Estimates for ideal, clean interfaces

With ML-r²SCAN+rVV10, we obtain for Os(0001) on VSi-ended V3Si(001) (A15 structure) (remark: this method has passed no lab check, and failed one on pairs that react) an ideal work of separation of 5.91 J/m^2.
With ML-r²SCAN+rVV10, we obtain for a film of monoclinic Al2O3(100) on SrAl4O7(100) an ideal work of separation of 0.81 J/m^2.
Calculations on a film of BiFeO3(11-20) on Bi2Al4O9(100) with ML-r²SCAN+rVV10 yield an ideal work of separation of 0.71 J/m^2.
With ML-r²SCAN+rVV10, we obtain for P213 RhSi(110) on Fm-3m LaSb(100) an ideal work of separation of 1.51 J/m^2.